Estimates, from a fitted model

ML-estimated incompressibility [GPa]
YHO2 (Pnma) | 103
Si0.057Ge0.003B4.28C0.66 | 210
niobium nickel telluride (NbNi2Te2) | 57
strontium lead oxide (Sr0.05Pb0.95O) | 27.2
RhNi2B2S | 173
nickel molybdenum oxide (Ni3Mo3O) | 278
intermetallic CeCuBi | 62
TaPO4 | 78
zinc chromium ytterbium selenide (ZnCr0.8Yb1.2Se4) | 62
Ca2F7PS | 40.7
PdCl | 35.2
Na(FeS3)4 | 56
TiC0.8924O0.0776 | 241
Ge2Os | 193
CMo2Si (P63/mmc) | 245
Nb3.95V0.05SiNi | 205